Surrogate-model predictions

compound & symmetry & case & theory & remark & result \\
\hline
monoclinic ZrO2 & P21/c & Cu_Zr-O_i complex & surrogate HSE06 & shallow levels aren't counted & +1/0 level below the conduction band minimum 4.03 eV \\
rock-salt MgO & - & interstitial H atom paired with Ge on the Mg sublattice at nearest-neighbour distance & surrogate HSE06 & - & binding energy associated with Ge_Mg(0) + H_i(+1) → Ge_Mg–H_i(+1) 1.34 eV \\
beta-Ga2O3 & C2/m & nearest-neighbour pair of C at an interstitial site and Li on the Ga sublattice & ML-estimated HSE06 & shallow levels aren't counted & transition level above valence band (+2/+1) 1.19 eV \\
InP & F-43m & migration of interstitial Au, zinc-blende, charge +1 & ML-r2SCAN & - & migration barrier 0.7 eV \\
NiSi & Pnma & K migration by the vacancy mechanism, orthorhombic, on Ni's site, paired with a vacancy of Ni & estimated r2SCAN & - & migration energy 2.57 eV \\
La2O3 & - & Cd(i)(+2), hexagonal & surrogate HSE06 & - & migration energy 0.66 eV \\
zinc-blende GaSb & - & Cd at a Ga site paired with a Ti_Ga substitution & estimated HSE06 & - & binding energy evaluated at the valence band's top 0.26 eV \\
crystalline InGaZnO4, with Ga and Zn ordered in rows & - & Zr on the Ga sublattice in the first coordination shell of Ca occupying one Ga site & ML-estimated HSE06 & - & binding energy with pair and constituents neutral 2.96 eV \\
sinoite (Si2N2O) & - & Ti atom occupying a Si site next to a K interstitial & estimated HSE06 & shallow levels aren't counted & +1/0 level relative to the VBM 3.54 eV \\
BN & F-43m & C-on-B substitution and substitutional Sn on the B site side by side & ML-predicted HSE06 & shallow levels aren't counted & +2/0 charge-state transition energy above the VBM 3.89 eV \\
diamond cubic Si & Fd-3m & Se-on-Si substitution adjacent to an extra H atom between lattice sites & estimated HSE06 & - & binding energy (positive if they attract) (Se_Si(0) + H_i(+1) → Se_Si–H_i(+1)) 1.77 eV \\
GeO2 & P3121 & migration of interstitial tungsten, α-quartz, charge +1 & ML-predicted HSE06 & - & energy barrier for diffusion (excluding formation) 1.28 eV \\